Estimates from a network trained on simulations for possibly hypothetical materials (not calculations).

Calculations on YMgPtCu [F-43m] with ML-DFT-r2SCAN yield a plasma frequency of 6.15 eV.
With ML-DFT-r2SCAN, we obtain for Ca9Sc3Tc2Mo4 [P-6m2] a plasma frequency of 2.22 eV.
With ML-r2SCAN+rVV10, we obtain for InScNiTe3 [Cmcm] a plasma frequency of 1.37 eV.
With ML-r2SCAN, from the Fermi surface, we obtain for Ga3Co4Ge [Im-3m] a mean plasma frequency of 4.73 eV.
Calculations on ZnAgCuPt [P-1] with ML-DFT-r2SCAN yield a plasma frequency of 6.87 eV.
With ML-DFT-r2SCAN, we obtain for Rh3Pt3Ga3Pu2Dy [Amm2] a plasma frequency of 2.08 eV.
Calculations on GaPtSrBa [R3m] with ML-r2SCAN+rVV10 yield a plasma frequency of 3.19 eV.
Calculations on Sn4Rh2Ni2Ca3 [Immm] with ML-DFT-r2SCAN yield a plasma frequency of 3.19 eV.
With ML-r2SCAN+U, we obtain for CuNi2CrO6 [Imm2] a plasma frequency of 1.06 eV.
With ML-DFT-r2SCAN, we obtain for PrSiB3 [Cmmm] a plasma frequency of 3.87 eV.
With ML-r2SCAN, from the Fermi surface, we obtain for CuPt4Ba [P-6m2] a mean plasma frequency of 4.21 eV.
With ML-DFT-r2SCAN, we obtain for Zn2AgIr [Fm-3m] a plasma frequency of 6.65 eV.